Q: What does ML-r²SCAN+rVV10 give for a (001)-oriented surface of holmium(III) telluride (Ho2Te3) (Fddd)?
A: The surface energy is 0.5 J/m2.

Task: estimate the ML-HSE06 + SOC result for the junction between Al0.875Ga0.125As0.9375P0.0625 and Si0.90625Ge0.09375 on a (001) Si0.25Ge0.75 substrate (remark: this method failed a lab check).
Answer: hole barrier from the first layer into the second -0.4 eV

Q: What does ML-PBEsol + SOC give for Mn2Te3Mo6Pd (C2/m)?
A: The resistivity at 300 K is 139 μΩ cm.

Q: What does ML-r²SCAN+rVV10 give for fluorite-type NiSi2(111) covered by In(101) (remark: this method failed a lab check)?
A: The work of separation is 1.4 J/m².

Task: estimate the ML-r²SCAN with HSE06's shift result for amorphous Si57Ge33Cr10 oxide (remark: a learned potential made the glass; this method failed a lab check).
Answer: estimated Tauc gap 5.2 eV

Task: estimate the ML model of the study of a defect (r²SCAN, against HSE06's band edges, with one trapped carrier's self-interaction removed) result for an arsenic dopant on a selenium site (AsSe) in Rb2CdThSe4 (P2/m) (remark: further charges may be stable).
Answer: defect's formation energy in mid-gap, under the growth that favours it 1.0 eV

Task: estimate the ML-r²SCAN+rVV10 result for amorphous Zr0.6Si0.28La0.12O1.94 (remark: a learned potential made the glass).
Answer: formation energy -3.5 eV/atom

Task: estimate the ML-r²SCAN with HSE06 band edges result for a Nb3Au/In2AsP(001) stack (remark: this method failed a lab check).
Answer: electron barrier 0.0 eV

Q: What does ML-r2SCAN give for Cs5LiLuGa3As2P6 (P-1)?
A: The bulk modulus is 23 GPa.

Q: What does ML-r²SCAN+rVV10 give for C12H18AgN5O3Se (Pmn21)?
A: The electron effective mass is 5 m_e.

Task: estimate the ML-r²SCAN+rVV10 with HSE06 band edges result for the Ru(10-10)–monolayer GeSe interface (remark: this method failed a lab check).
Answer: electron barrier 0.7 eV

Task: estimate the ML-r2SCAN result for a (103)-oriented surface of GdReRh (Imma).
Answer: work function 3.7 eV

Task: estimate the ML-r2SCAN result for amorphous La0.26B0.21P0.53 (remark: a learned potential made the glass; the modulus is about 15% above a fully relaxed glass's).
Answer: Young's modulus 63 GPa

Q: What does ML-r2SCAN give for In2WO6 (P212121)?
A: The electron effective mass is 2.2 m_e.

Task: estimate the ML-r2SCAN result for nickel metaphosphate (NiP2O6) (C2/c).
Answer: electron effective mass 22 m_e

Task: estimate the ML-r²SCAN with HSE06 band edges result for an yttrium dopant on a scandium site (YSc) in Sc2SeS2 (Immm) (at the chemical potential limit most favorable to the defect) (remark: further charges may be stable).
Answer: formation energy with Fermi level in mid gap 0.2 eV

Task: estimate the ML-r2SCAN result for ScZr2Ga4 (P-1).
Answer: formation energy -0.7 eV/atom

Q: What does ML-r2SCAN give for a neutral tin monovacancy (VSn) in SrSn (Cmcm) (Sn-rich chemical potentials)?
A: The formation energy is 1.9 eV.

Q: What does ML-r²SCAN with HSE06 band edges give for a NiSb/4H-SiC(000-1) stack (remark: this method failed a lab check)?
A: The electron barrier is 1.5 eV.

Q: What does ML-r2SCAN give for the dilute limit of Ag doping in platinum (Pt)?
A: The heat of solution from its element is 0.1 eV.

Task: estimate the ML-r²SCAN+rVV10 result for amorphous Y0.68Ti0.21Si0.11O1.66 (remark: a learned potential made the glass).
Answer: Young's modulus 113 GPa

Q: What does ML-HSE06 give for a (001)-oriented surface of Ag2LiVTe4 (P-42m) (from the bulk band edges)?
A: The ionization potential is 4.6 eV.

Q: What does ML-r2SCAN give for strontium tetraborate (SrB4O7) (Pmn21)?
A: The electronic permittivity is 3.0.

Q: What does ML-r²SCAN with hybrid band edges give for a GaAs channel with a B0.8Sc0.2O1.5 dielectric (remark: a learned potential made the glass; this method failed a lab check)?
A: The electron barrier is 3.6 eV.